Rough figures, taken from calculations and perturbed at random

Q: What does approximate HSE06 give for an O_i interstitial beside Ti substituting for Hf in polar orthorhombic HfO2?
A: The energy of the 0/-2 transition below the conduction band bottom is 3.37 eV.

Q: What does approximate HSE06 give for Fe at an Al site in corundum (Al2O3)?
A: The E_C − ε(+2/+1) is 7.36 eV.

Q: What does approximate HSE06 give for a vacancy of B next to interstitial H in bulk hexagonal BN?
A: The -1/-2 thermodynamic level below the CBM is 1.74 eV.

Task: estimate the approximate HSE06 result for B on Be's site next to B on Be's site in wurtzite BeO.
Answer: -1/-2 transition level relative to the CBM (downward) 1.73 eV

Task: estimate the approximate HSE06 result for a W_Hf substitution beside substitutional aluminum on the zirconium sublattice in HfZrO4 (Pc) (an ordered alloy) (remark: some electrons of Al_Zr–W_Hf(-4) may be the host's own).
Answer: CBM-referenced depth of ε(-3/-4) 0.47 eV

Task: estimate the approximate HSE06 result for a complex of Sn in place of one In atom and an As vacancy in CuAu-I ordered InGaAs2 (P-4m2) (an ordered alloy).
Answer: CBM-referenced depth of ε(+2/0) 0.57 eV

Q: What does approximate HSE06 give for a fluorine atom occupying an oxygen site paired with a V_N vacancy in orthorhombic Si2N2O (remark: F_O–v_N can rearrange into a lower defect; at or just beyond a band edge in HSE06)?
A: The charge transition level (-2/-3) below the conduction band minimum is -0.45 eV.

Task: estimate the approximate HSE06 result for a complex of Ag at a site normally held by Zn and an empty Zn lattice site at nearest-neighbour separation in zinc-blende ZnS (remark: Ag_Zn–v_Zn(+1) can rearrange into a lower defect; the host may rearrange around Ag_Zn–v_Zn(+1); the host may rearrange around Ag_Zn–v_Zn(0); Ag_Zn–v_Zn can rearrange into a lower defect).
Answer: depth of the +1/0 level below the CBM 2.52 eV